# ML estimates for real and hypothetical materials (not calculations)

ML-r²SCAN gives NaTbGe (P-62m) a formation energy of -0.60 eV/atom.
ML-r²SCAN gives a Fe3Ge/gallium nitride (0001) Schottky contact an interface energy of 2.53 J/m².
ML-r2SCAN+rVV10 predicts that a-Nb2O5-La2O3-Y2O3 (29 mol% La2O3 and 7 mol% Y2O3, balance Nb2O5) (remark: a learned potential made the glass) has a formation energy of -3.22 eV/atom.
ML-r²SCAN gives LaCaCuAl (F-43m, no. 216) a formation energy of -0.19 eV/atom.
ML-r2SCAN+rVV10 gives a-Ge47Se31As22 (remark: a learned potential made the glass) a formation energy of -0.01 eV/atom.
ML-r²SCAN gives CsRbK2Sb2O5 (Cm) (remark: without LO-TO splitting) a highest zone-center phonon frequency of 699 cm-1.
ML-r²SCAN gives Mg4BeH6F16 (P21/c, no. 14) a mean electron effective mass of 0.61 m_e.
ML-r²SCAN predicts that BaAg2Mg2 (I4/mmm, no. 139) has a bulk modulus of 38.9 GPa.